Machine-learning estimates, not calculations

| formula | case | method | remark | result |
|---|---|---|---|---|
| wurtzite GaN | nearest-neighbour pair of Mo occupying one Ga site and the Mn_Ga substitutional defect | ML-predicted HSE06 | shallow levels aren't counted | transition level above valence band (+2/+1) 1.34 eV |
| polar orthorhombic HfO2 | Be_Hf-Li_i pair | estimated HSE06 | shallow levels aren't counted | position of the +1/-1 level above the VBM 1.19 eV |
| 4H-silicon carbide | Te dopant on a C site neighboring a vanadium dopant on a Si site | ML-estimated HSE | shallow levels aren't counted | trap level E_t − E_v (−1/0) 2.98 eV |
| α-Al2O3 | nearest-neighbour pair of Ge substituting for Al and the Li-on-Al substitution | ML-predicted HSE06 | shallow levels aren't counted | transition level above valence band (-1/-3) 6.52 eV |
| wurtzite AlN | Ca on Al's site next to Sc on Al's site | surrogate HSE06 | shallow levels aren't counted | transition level above valence band (+1/0) 0.51 eV |